These calculated values have been blurred a little, so none is exact.

In the case of Mg(Si) in beta-Si3N4, the (1-/2-) thermodynamic transition level below the conduction band edge from approximate hybrid DFT (HSE06) is 4.6 eV.
In the case of Ti on Ga's site next to a vacancy of O in β-Ga2O3 (C2/m), the (3+/1+) thermodynamic transition level below the conduction band edge from approximate hybrid DFT (HSE06) is 1.96 eV.
Approximate hybrid DFT (HSE06) (0/2-) thermodynamic transition level below the conduction band edge for Mg on Hf's site next to Ti on Hf's site in monoclinic HfO2 (P21/c): about 4.18 eV.
In approximate hybrid DFT (HSE06), the (2+/1+) thermodynamic transition level below the conduction band edge associated with the O(i)-O(i) associate in C-type Y2O3 is 5.54 eV.
The entry for the Ta(Zr)-O(i) associate in monoclinic ZrO2 (P21/c) (remark: Ta_Zr–O_i(+1) is lower with its parts further apart) records the approximate hybrid DFT (HSE06) (2+/1+) thermodynamic transition level below the conduction band edge as 4.01 eV.
The table lists the approximate hybrid DFT (HSE06) (1-/3-) thermodynamic transition level below the conduction band edge for the Al(Si)-O(i) associate in β-Si3N4 (remark: the host may rearrange around Al_Si–O_i(-3)) as about 3.19 eV.
Evaluating the (2+/1+) thermodynamic transition level below the conduction band edge for the Zr(Al)-Vac(Al) associate in wurtzite AlN (P63mc) with approximate hybrid DFT (HSE06) gives about 5.06 eV.
The approximate hybrid DFT (HSE06) value of the (1+/0) thermodynamic transition level below the conduction band edge for the Ge(Si)-Pt(Si) associate in Si-I is about 0.65 eV.
As for the Vac(C)-Vac(C) associate in 4H-SiC, the (2+/1+) thermodynamic transition level below the conduction band edge with approximate hybrid DFT (HSE06) comes out at about 2.0 eV.
